Estimates for ideal, clean interfaces

According to ML-estimated r²SCAN+rVV10, δ-Ni2Si (100)/A-type Nd2O3 (01-11) (remark: this method failed a lab check: work of separation) has a work of separation of 1.96 J/m².
At the ML-estimated r²SCAN+rVV10 level, hexagonal FeSn (10-10)/β′-TaRu (101) shows a work of separation of 3.13 J/m².